Surrogate-model predictions for real and hypothetical materials (not first-principles results).

We ran ML-r2SCAN on a Ca2ZnH6(311) slab (Fm-3m) and found that its surface energy γ is 0.52 J/m^2.

We ran ML-HSE06 on Tm(Zn) in ordered Mg0.5Zn0.5O (R-3m) (remark: further charges may be stable; 4f levels left out) and found that its transition level ε(+/0) measured from the VBM is 4.48 eV.